Surrogate-model predictions

Within ML-estimated HSE06 hybrid DFT, Mo on Hf's site next to interstitial vanadium (V, which isn't a vacancy) in monoclinic HfO2 [P21/c] is found to have a binding energy of the complex (Mo_Hf⁻ + vanadium_i²⁻ → (Mo_Hf–vanadium_i)³⁻, energy cost of separating the pair) of 0.98 eV.